# Surrogate-model predictions for materials that may not exist

* tetragonal FrBa$_3$Se$_3$Br (P4/mmm, tetragonal): ML-r2SCAN+rVV10 bulk modulus 29.2 GPa
* orthorhombic Ta$_2$Zn$_{18}$Mo$_2$N$_7$ (Imm2, orthorhombic): ML-DFT (r2SCAN) bulk modulus 141 GPa
* tetragonal La$_4$Ru$_3$Pd (P4/mmm, tetragonal): ML-DFT (r2SCAN) bulk modulus 88 GPa
* rhombohedral Ag$_7$O$_4$ (R$\bar{3}$m, rhombohedral): ML-DFT (r2SCAN) bulk modulus 83 GPa
* rhombohedral BaCaCuAl (R3m, rhombohedral): ML-r2SCAN+rVV10 bulk modulus 19.8 GPa
* orthorhombic Si$_3$Mg$_4$Sn$_4$ (Immm, orthorhombic): ML-DFT (r2SCAN) bulk modulus 53 GPa
* tetragonal Y$_2$TiRh$_4$Si$_3$ (P$\bar{4}$m2, tetragonal): ML-DFT (r2SCAN) bulk modulus 164 GPa
* La2Pt8Sn (Amm2): ML-DFT (r2SCAN) bulk modulus 166 GPa
* BaSrGa2Si2 (P-3m1): ML-DFT (r2SCAN) bulk modulus 56 GPa
* orthorhombic ZnPtO$_3$ (Cmm2, orthorhombic): ML-r2SCAN+rVV10 bulk modulus 202 GPa
* orthorhombic FeBeB$_2$ (Amm2, orthorhombic): ML-DFT (r2SCAN) bulk modulus 217 GPa
* Na6CH8 (Fm-3m): ML-DFT (PBEsol) bulk modulus 20.7 GPa
* Th3AgPd11Pt2 (I4mm): ML-DFT (r2SCAN) bulk modulus 158 GPa
* rhombohedral ZrTi$_4$N$_5$ (R$\bar{3}$m, rhombohedral): ML-DFT (r2SCAN) bulk modulus 285 GPa
* monoclinic Bi$_2$As$_3$N$_7$ (P2$_1$/c, monoclinic): ML-DFT (r2SCAN) bulk modulus 74 GPa
* tetragonal VPdCu (I4mm, tetragonal): ML-DFT (r2SCAN) bulk modulus 163 GPa